Machine-learning estimates, not calculations

Compound & Space group & System & Theory & Pair binding energy (Fermi level at the host's own trapped hole's level, positive means attraction) [eV] \\
\hline
bixbyite In2O3 & Ia-3 & vacancy of O next to interstitial Cu & ML-estimated HSE & -1.32 \\